Source of all values: a machine-learned model estimating the named method's output, not calculations or measurements. Some random noise has been added.

Estimated pair binding energy for neutral defects (positive if bound) for the C–Li complex (C_{i}–Li_{Mo}) in 2H-MoS2 (P63/mmc) (ML-estimated HSE06 hybrid DFT): 1.71 eV.
We report the ML-estimated r2SCAN meta-GGA relaxed work of separation for the Ta(110)/TiN(110) interface with 13.6 atoms of N per square nanometre (remark: not checked against measurements) as 1.05 J/m².
In this work, the attachment energy (one extra neutral interstitial joining a neutral cluster, positive if bound) for a single Ru interstitial trapped by a vacancy whose nearest neighbours include two Bi in elemental silicon-I at the ML-estimated HSE06 hybrid DFT level is 2.7 eV.
Next is an interface holding B at an areal density of 3.1 nm^-2 between Ag(111) and Ti-terminated Ti2AlC(0001) (remark: not checked against measurements), where ML-estimated r2SCAN meta-GGA puts the relaxed interfacial work of separation at about 2.86 J/m².
Density functional theory with ML-estimated r2SCAN meta-GGA puts the best-site segregation energy (interface minus semiconductor interior) for a substitutional B atom in the interfacial region of TaGe2/Ge(110) (remark: an idealized interface) at -0.4 eV.
Applied to a substitutional Al atom located at the Si(111)/WC boundary (remark: an idealized interface), ML-estimated r2SCAN meta-GGA gives the dopant segregation energy (positive if the dopant prefers the semiconductor interior to every interface site) as -1.7 eV.
With exchange and correlation described by ML-estimated r2SCAN meta-GGA, the segregation energy for interstitial O where Mg0.8Al0.2O1.1 meets Si(100) (remark: an idealized interface; a learned potential made the glass) is -1.32 eV.
We consider interstitial Ta next to interstitial Ta in diamond-cubic Ge (Fd-3m), for which the ML-estimated HSE06 hybrid DFT complex binding energy for neutral defects (isolated defects minus complex) is about 1.5 eV.
Within the ML-estimated r2SCAN+rVV10 approximation, the relaxed work of separation (impurity left on the energetically preferred surface) for Cr(110) bonded to Ta-terminated tungsten carbide-type TaN(0001) with O impurities at 2.7e14 cm⁻² in between (remark: this method has passed no lab check, and failed one on pairs that react) takes the value about 4.1 J/m².
The ML-estimated HSE06 hybrid DFT data give the binding energy (positive if they attract) (between neutral defects) for the zinc-boron pair (Znᵢ–Bᵢ) in zincblende SiGe (F-43m, atomically ordered alloy) as 2.1 eV.
Result for Al on Mo's site next to Hf on Mo's site in 2H-MoS2 (P63/mmc), ML-estimated HSE06 hybrid DFT level, binding energy (positive if they attract) (between neutral defects): about 0.2 eV.
